Estimates for ideal, clean interfaces

compound & method & remark & work of separation [J/m²] \\
\hline
antifluorite Be2C(111)/cuprite Cu2O(111) junction & ML-predicted r²SCAN+rVV10 & - & 1.87 \\
Pm-3m LaCd(100) on I4/mmm TiGa3(112) & ML-predicted r²SCAN+rVV10 & - & 2.36 \\
cubic YH2(110)/half-Heusler ZrCoBi(110) junction & ML-predicted r²SCAN+rVV10 & this method failed a lab check: work of separation & 1.74 \\
Pm-3m SmRh(110) on P-31c Ti6O(0001) & ML-predicted r²SCAN+rVV10 & - & 3.57 \\
TiN(001) on TiSi(110) (FeB structure) & ML-predicted r²SCAN+rVV10 & this method has passed no lab check, and failed one on pairs that react & 1.78 \\
tetragonal W2B(001)/L12 ThRh3(100) junction & ML-predicted r²SCAN+rVV10 & - & 6.63 \\
hcp Er(0001)/hexagonal ZrNi3(10-11) junction & ML-predicted r²SCAN+rVV10 & - & 4.15 \\
Pnnm NiSb2(010) on Fm-3m NdTe(100) & ML-predicted r²SCAN+rVV10 & - & 1.13 \\